Rough figures, taken from calculations and perturbed at random.

Next is cubic Fe(100)/grossite CaAl4O7(100) (remark: this method failed a lab check: a barrier's change between two metals on one substrate), where approximate r²SCAN+rVV10 with HSE06 band edges puts the electron Schottky barrier at about 1.09 eV.
The value we adopt for the approximate r²SCAN+rVV10 with HSE06 band edges electron Schottky barrier of tetragonal CuAl2(110)/orthorhombic ScAlN2(010) [wurtzite (10-10)] (remark: this method failed a lab check: a barrier's change between two metals on one substrate) is about 1.19 eV.
With the approximate r²SCAN with HSE06 band edges functional, the electron Schottky barrier for a Bi contact to Ga2AsP(110) (remark: this method failed a lab check: a barrier's change between two contacts on one III–V crystal; this method failed a lab check: a barrier's change between two nitrides or other such compounds on Si or Ge) works out to about 1.59 eV.
Within the approximate r²SCAN with HSE06 band edges approximation, the electron Schottky barrier for a PtSi contact to InP(110) (remark: this method failed a lab check: a barrier's change between two contacts on one III–V crystal; this method failed a lab check: a barrier's change between two nitrides or other such compounds on Si or Ge) takes the value about 0.18 eV.
The electron Schottky barrier obtained with approximate r²SCAN with HSE06 band edges for a NbN contact to 3C-SiC(001) (remark: this method failed its lab check) is about -0.1 eV.
In the approximate r²SCAN+rVV10 with HSE06 band edges description of cubic TmMg(100)/tetragonal Nd2O2Te(102) (remark: this method failed a lab check: a barrier's change between two metals on one substrate; 4f levels left out), the electron Schottky barrier is about 0.1 eV.
For the electron Schottky barrier of P6422 TaSi2(0001) on P63/mmc MoTe2(0001) (remark: this method failed a lab check: a barrier's change between two metals on one substrate), approximate r²SCAN+rVV10 with HSE06 band edges yields 0.3 eV.
Checked the approximate r²SCAN with HSE06 band edges electron Schottky barrier for an YZn3 contact to Si(001) (remark: this method failed its lab check) and got about 0.07 eV.
The entry for an a-Hf0.9P0.1O2.05 gate dielectric on 4H-SiC (remark: a learned potential made the glass; this method failed a lab check: barrier for electrons) records the approximate r²SCAN with hybrid band edges conduction band discontinuity (barrier for electrons) as 0.98 eV.
Modelling the interface between Cr(110) and SrO-terminated SrTiO3(001) (cubic perovskite structure) with approximate r²SCAN+rVV10 with HSE06 band edges, one finds that the electron Schottky barrier is 0.2 eV.
Entry for an In contact to InGaP2(110) (remark: this method failed a lab check: a barrier's change between two contacts on one III–V crystal; this method failed a lab check: a barrier's change between two nitrides or other such compounds on Si or Ge): approximate r²SCAN with HSE06 band edges electron Schottky barrier = about 0.35 eV.
